Estimates, from a fitted model

# ML-estimated volume per atom V₀ [Å³]
Ti₆Sn₂O: 16.1
OsO₃: 12.6
Cs₆La₃Bi₄Cl₂₇: 33
YSc₂ClO₄: 14.7
P2₁/c PSeI₃F₆: 23
R32 Li₄Zn₂BSe₃NF₂: 16.1
Y3S4: 22
TaFe₃O₇: 11.3
TiH6NCCl3: 13.5
GdV2BrO9: 14.6
SiFe3O6: 10.8
K₂LiYF₆: 14.6
Sm₃Pd₄Si₆: 17.4
Rb₂Ga₂Si₃O₁₀: 15.0
HoTaSi: 19.7
Si6BI12: 37